Neural-network predictions:

Task: estimate the ML-r²SCAN+rVV10 result for trigonal IrGe4 (0001) on top of 4H SiC (0001)B, coincidence cell 2 (remark: this method failed a lab check).
Answer: separation work 3.4 J/m²

Q: What does ML-HSE06 + SOC give for AlAs0.625P0.375/In0.5625Al0.375Ga0.0625P on GaP(001) (remark: this method failed a lab check)?
A: The valence-band edge of AlAs0.625P0.375 above that of In0.5625Al0.375Ga0.0625P is -0.1 eV.